Estimates for ideal, clean interfaces

Pmc21 AlGaN2(110) [wurtzite (10-10)] on C2/c ZnSiO3(100)
functional: ML-r2SCAN+rVV10
work of separation (WoS): 2.3 J/m^2

bismuth (0001) on a rhenium (0001) substrate
functional: ML-r2SCAN+rVV10
work of separation (WoS): 1.5 J/m^2

GeAsSe (001) on a KNdS2 (0001) substrate
functional: ML-r2SCAN+rVV10
work of separation (WoS): 0.2 J/m^2

PdCoO2 (01-15) on a silver indium selenide (101) substrate
functional: ML-r2SCAN+rVV10
remark: this method failed a lab check: work of separation
work of separation (WoS): 1.5 J/m^2